* Au1 Ca4 Pd2 Rh1 (#166): ML-DFT (r2SCAN) real relative permittivity (n² − k²) at 633 nm -12
* B2 Mn3 Rh1 (#115): ML-DFT (r2SCAN) real relative permittivity (n² − k²) at 633 nm 0
* Ga4 Rh5 Sc6 Ti5 (#71): ML-DFT (r2SCAN) real relative permittivity (n² − k²) at 633 nm 1
* Mg1 Pd4 Zn8 (#139): ML-DFT (r2SCAN) real relative permittivity (n² − k²) at 633 nm -11
* Au12 Ga1 In11 Mg1 Sn11 (#6): ML-DFT (r2SCAN) real relative permittivity (n² − k²) at 633 nm -21
* Au7 Pd1 Sr2 (#115): ML-DFT (r2SCAN) real relative permittivity (n² − k²) at 633 nm -4
* Au3 Hf2 Zn2 (#12): ML-DFT (r2SCAN) real relative permittivity (n² − k²) at 633 nm 0
* Mo3Pt5 (Amm2): ML-DFT (r2SCAN) real relative permittivity (n² − k²) at 633 nm 4
* Cr2 Ni5 Rh1 (#71): ML-DFT (r2SCAN) real relative permittivity (n² − k²) at 633 nm -8
* Ge3 Ni1 Sn2 Y3 (#164): ML-DFT (r2SCAN) real relative permittivity (n² − k²) at 633 nm -1
* Ag1 Ca2 Ni3 Sb4 (#115): ML-DFT (r2SCAN) real relative permittivity (n² − k²) at 633 nm -1
* Cu1 Ga1 V4 (#12): ML-DFT (r2SCAN) real relative permittivity (n² − k²) at 633 nm 5
* Ga6CuNi (P4/mmm): ML-DFT (r2SCAN) real relative permittivity (n² − k²) at 633 nm -22
* Gd1 Hg1 N1 Pd1 Sc4 (#166): ML-DFT (r2SCAN) real relative permittivity (n² − k²) at 633 nm 1
* Au7 Ga2 Sr2 (#12): ML-DFT (r2SCAN) real relative permittivity (n² − k²) at 633 nm -11
* La1 Ru4 Sc3 (#166): ML-DFT (r2SCAN) real relative permittivity (n² − k²) at 633 nm 3
* Co4 Fe3 Zn1 (#166): ML-DFT (r2SCAN) real relative permittivity (n² − k²) at 633 nm -2
* Bi2 Ca3 Pd15 (#187): ML-DFT (r2SCAN) real relative permittivity (n² − k²) at 633 nm -5
* Fe4 In1 Ti5 (#123): ML-DFT (r2SCAN) real relative permittivity (n² − k²) at 633 nm 2
* Au2 Bi1 Cu5 Ge3 Rh6 (#6): ML-DFT (r2SCAN) real relative permittivity (n² − k²) at 633 nm -2
* Ba1 Mg6 Th4 Zn2 (#8): ML-DFT (r2SCAN) real relative permittivity (n² − k²) at 633 nm -15
* Au2 Mn1 Pd9 S3 (#139): ML-DFT (r2SCAN) real relative permittivity (n² − k²) at 633 nm -3
* Al1 Bi1 La1 (#63): ML-DFT (r2SCAN) real relative permittivity (n² − k²) at 633 nm 5
* Ag3 Si2 Sn1 (#63): ML-DFT (r2SCAN) real relative permittivity (n² − k²) at 633 nm -7